Estimates, from a fitted model

# ML-estimated Debye temperature [K]; ML-estimated formation enthalpy [eV atom⁻¹]; ML-estimated thermal conductivity [W/(m K)]; ML-estimated Young's modulus [GPa]
Re<sub>2</sub>Fe<sub>2</sub>O<sub>7</sub> | 452 -1.6 6.0 226
GaSrSi<sub>3</sub> | 370 -0.29 22 93
GaPrSc | 253 -0.58 4.1 79
Pd<sub>2</sub>CaAg | 249 -0.49 100 95
LaFe3Co2 | 289 -0.09 14 111
Sr2CuTe0.82W0.18O6 | 395 -2.2 2.5 144
Ru<sub>3</sub>NdP<sub>2</sub> | 384 -0.9 12 224
NdHoSeSO | 274 -3.0 2.3 107
PdGa<sub>3</sub> | 301 -0.41 30 114
CaCo2 | 317 -0.04 20 94
CaGe<sub>4</sub> | 309 -0.28 15 89
CrSCl | 296 -1.2 6.5 48.7
Hf<sub>0.3</sub>Ta<sub>0.7</sub> | 194 -0.04 19 119
LaSn<sub>2</sub>Pd<sub>2</sub> | 220 -0.9 19 81
Ni<sub>2</sub>CoSb<sub>2</sub> | 316 -0.25 25 156
Li<sub>0.88</sub>Nb<sub>3</sub>N<sub>3.72</sub>O<sub>0.28</sub> | 511 -1.3 20 344